ML estimates for known or invented materials (not calculations)

With ML-DFT (r2SCAN), we obtain for the amorphous ZrO2/Sc3Mg interface, with 2 interfacial O atoms per nm² (remark: a learned potential made the glass; this method failed a lab check) an effective work function (EWF) of 3.50 eV. With ML-DFT (r2SCAN), we obtain for CrIr on amorphous ZrO2 (remark: a learned potential made the glass; this method failed a lab check) an effective work function (EWF) of 4.44 eV. Calculations on the amorphous Al2O3/Y interface, with 2 interfacial O atoms per nm² with ML-DFT (r2SCAN) (remark: a learned potential made the glass; this method failed a lab check) yield an effective work function (EWF) of 3.36 eV. Calculations on the amorphous ZrO2/crystalline YTiC2 interface with ML-DFT (r2SCAN) (remark: a learned potential made the glass; this method failed a lab check) yield an effective work function (EWF) of 3.58 eV. Calculations on crystalline V3PtC4 on amorphous ZrO2 with 4.5 O/nm² between them with ML-DFT (r2SCAN) (remark: a learned potential made the glass; this method failed a lab check) yield an effective work function (EWF) of 4.12 eV. With ML-DFT (r2SCAN), we obtain for crystalline ScTaC2 on amorphous HfO2 (remark: a learned potential made the glass; this method failed a lab check) an effective work function (EWF) of 4.44 eV. With ML-DFT (r2SCAN), we obtain for the amorphous Al2O3/crystalline Nb3TiC4 interface (remark: a learned potential made the glass; this method failed a lab check) an effective work function (EWF) of 4.13 eV. With ML-DFT (r2SCAN), we obtain for largely disordered Ni3Hf on amorphous HfO2 (remark: a learned potential made the glass; this method failed a lab check) an effective work function (EWF) of 3.87 eV. With ML-DFT (r2SCAN), we obtain for Re3Nb on amorphous Al2O3 (remark: a learned potential made the glass; this method failed a lab check) an effective work function (EWF) of 4.05 eV. With ML-DFT (r2SCAN), we obtain for the amorphous HfSiO4/Tc3Ir interface (remark: a learned potential made the glass; this method failed a lab check) an effective work function (EWF) of 4.49 eV. Calculations on the amorphous Al2O3/Re3Bi interface with ML-DFT (r2SCAN) (remark: a learned potential made the glass; this method failed a lab check) yield an effective work function (EWF) of 4.39 eV. With ML-DFT (r2SCAN), we obtain for the amorphous SiO2/Mn3Ru interface (remark: a learned potential made the glass; this method failed a lab check) an effective work function (EWF) of 4.29 eV. With ML-DFT (r2SCAN), we obtain for crystalline Zr3WN4 on amorphous Al2O3 with 4.5 O/nm² between them (remark: a learned potential made the glass; this method failed a lab check) an effective work function (EWF) of 4.48 eV. Calculations on the amorphous HfO2/Re3W interface with ML-DFT (r2SCAN) (remark: a learned potential made the glass; this method failed a lab check) yield an effective work function (EWF) of 4.04 eV. With ML-DFT (r2SCAN), we obtain for crystalline Cr3V on amorphous ZrO2 with 2 O/nm² between them (remark: a learned potential made the glass; this method failed a lab check) an effective work function (EWF) of 3.88 eV. With ML-DFT (r2SCAN), we obtain for crystalline Pt3Mo on amorphous HfO2 with 4.5 O/nm² between them (remark: a learned potential made the glass; this method failed a lab check) an effective work function (EWF) of 5.44 eV. With ML-DFT (r2SCAN), we obtain for the amorphous ZrO2/largely disordered LaMo interface, with 7 interfacial O atoms per nm² (remark: a learned potential made the glass; this method failed a lab check) an effective work function (EWF) of 3.42 eV. Calculations on the amorphous SiO2/Hf3W interface with ML-DFT (r2SCAN) (remark: a learned potential made the glass; this method failed a lab check) yield an effective work function (EWF) of 3.65 eV. Calculations on the amorphous ZrO2/CrRh interface with ML-DFT (r2SCAN) (remark: a learned potential made the glass; this method failed a lab check) yield an effective work function (EWF) of 4.34 eV. With ML-DFT (r2SCAN), we obtain for the amorphous HfO2/crystalline Ru3Pt interface, with 4.5 interfacial O atoms per nm² (remark: a learned potential made the glass; this method failed a lab check) an effective work function (EWF) of 5.37 eV. Calculations on the amorphous HfO2/Sn3Al interface, with 2 interfacial O atoms per nm² with ML-DFT (r2SCAN) (remark: a learned potential made the glass; this method failed a lab check) yield an effective work function (EWF) of 3.98 eV. Calculations on the amorphous Al2O3/Mo3Os interface with ML-DFT (r2SCAN) (remark: a learned potential made the glass; this method failed a lab check) yield an effective work function (EWF) of 4.06 eV. Calculations on the amorphous HfO2/AgW interface with ML-DFT (r2SCAN) (remark: a learned potential made the glass; this method failed a lab check) yield an effective work function (EWF) of 3.86 eV. Calculations on the amorphous ZrO2/crystalline Ti3PbN4 interface with ML-DFT (r2SCAN) (remark: a learned potential made the glass; this method failed a lab check) yield an effective work function (EWF) of 3.81 eV. Calculations on the amorphous Al2O3/crystalline MoTiC2 interface with ML-DFT (r2SCAN) (remark: a learned potential made the glass; this method failed a lab check) yield an effective work function (EWF) of 4.17 eV. With ML-DFT (r2SCAN), we obtain for the amorphous ZrO2/crystalline ScN interface, with 4.5 interfacial O atoms per nm² (remark: a learned potential made the glass; this method failed a lab check) an effective work function (EWF) of 4.06 eV. With ML-DFT (r2SCAN), we obtain for the amorphous HfO2/BeIr interface (remark: a learned potential made the glass; this method failed a lab check) an effective work function (EWF) of 4.16 eV. With ML-DFT (r2SCAN), we obtain for the amorphous HfO2/crystalline Fe interface, with 4.5 interfacial O atoms per nm² (remark: a learned potential made the glass; this method failed a lab check) an effective work function (EWF) of 4.73 eV. Calculations on the amorphous ZrO2/crystalline WN interface, with 4.5 interfacial O atoms per nm² with ML-DFT (r2SCAN) (remark: a learned potential made the glass; this method failed a lab check) yield an effective work function (EWF) of 4.56 eV. Calculations on the amorphous ZrO2/MnPb interface, with 7 interfacial O atoms per nm² with ML-DFT (r2SCAN) (remark: a learned potential made the glass; this method failed a lab check) yield an effective work function (EWF) of 4.65 eV. With ML-DFT (r2SCAN), we obtain for the amorphous HfO2/TcSi interface (remark: a learned potential made the glass; this method failed a lab check) an effective work function (EWF) of 4.09 eV. With ML-DFT (r2SCAN), we obtain for the amorphous ZrO2/Hf3W interface (remark: a learned potential made the glass; this method failed a lab check) an effective work function (EWF) of 3.69 eV.